Estimates, from a fitted model

For each compound: ML-estimated bandgap [electron volts]; ML-estimated bulk modulus [GPa]
NaTeCuSe3 = 1.22, 26.5
CaSr<sub>2</sub>P<sub>6</sub>Pd<sub>2</sub>O<sub>20</sub> = 2.60, 60
Sr2Se0.03N0.97Cl = 2.42, 55
Ga0.92Al0.08Te = 1.65, 30.2
Na<sub>2</sub>Ba<sub>2</sub>Sb<sub>3</sub> = 0.42, 27.3
Fe(VSe<sub>2</sub>)<sub>2</sub> = 0.56, 72
Cs<sub>2</sub>HgTe<sub>4</sub>Si = 1.51, 14.3
As<sub>0.54</sub>P<sub>0.46</sub> [Cmce] = 0.16, 29.7
Sr2Nb6Te2O21 [C2/m] = 3.21, 100
STe [Pm-3m] = 1.27, 20.8
NaClF<sub>6</sub> = 4.13, 15.4
RbHS = 4.42, 14.0
RbEuGeSe4 = 1.39, 23.2
KTmSe2 = 3.22, 41.2
Cs<sub>0.75</sub>K<sub>0.25</sub> = 3.20, 2.26
Ta<sub>3</sub>I<sub>8</sub> = 0.55, 19.2
Cu<sub>0.15</sub>Bi<sub>2</sub>Se<sub>1.5</sub>S<sub>1.5</sub> = 0.64, 39.3
Cs<sub>0.177</sub>Cu<sub>0.413</sub>Ga<sub>0.575</sub>Ge<sub>0.42</sub>S<sub>2</sub> = 2.51, 41.5
La0.4Y0.6H3 = 2.28, 74
Ru0.92Zn0.08S1.96 = 1.31, 168
Nb(OCl)2 = 2.92, 31.2
Ba<sub>8</sub>Ge<sub>2</sub>Se<sub>13</sub> = 1.99, 34.7
In<sub>2</sub>PbO<sub>4</sub> [Pnma] = 2.83, 138
Sb<sub>0.62</sub>Bi<sub>0.38</sub>TeI = 0.72, 22.2
NaSm<sub>3</sub>Be<sub>2</sub>Bi<sub>2</sub>O<sub>10</sub> = 3.44, 101
Al<sub>0.4</sub>AsIn<sub>0.6</sub>SeSn = 0.86, 39.1
B<sub>2</sub>Au<sub>0.64</sub>Te<sub>0.36</sub> = 1.60, 118
Cs<sub>2</sub>BaGe<sub>3</sub>Se<sub>8</sub> = 2.28, 16.6
Ba<sub>2</sub>GaTaO<sub>6</sub> = 4.32, 164
Ca<sub>2.8</sub>Ba<sub>0.2</sub>SbN = 1.23, 60
La3Mg4GaPd2O14 = 2.15, 139
LuIn<sub>2.85</sub>Cr<sub>0.15</sub>S<sub>6</sub> = 1.36, 70